# Machine-learning estimates for known or invented materials (not calculations)

Gd on AlGaSb2(110) by ML-DFT-r2SCAN -> interface energy -2.33 J/m²
orthorhombic Zr4Ba3Ge3O17 [Fdd2, No. 43] by ML-r2SCAN, quasi-harmonic to first order -> mean linear thermal expansion at 300 K by r2SCAN 5.7 10⁻⁶/K
hexagonal In2Ca5S8 [P-6m2, No. 187], (20-23) slab by ML-RPBE -> adsorption energy of C by RPBE 4.25 eV
monoclinic C14H10N4O3 [C2, No. 5] by ML-DFT-HSE06 -> estimated band gap 2.90 eV
ZnS/In0.125Al0.875As on Al0.3125Ga0.6875P(110) by ML-HSE06 + spin-orbit coupling (remark: this method failed a lab check) -> hole barrier from the first layer into the second -1.53 eV
amorphous Si0.41Se0.59 by an ML model of a learned potential -> density 3.06 g/cm³
orthorhombic TaLi2KSe2O2 [Ama2, No. 40] by ML-r2SCAN+rVV10 -> hole mass 1.31 m_e
amorphous Ge0.81Ga0.11P0.08O1.985 by ML-DFT-r2SCAN (remark: a learned potential made the glass) -> static dielectric constant 5.99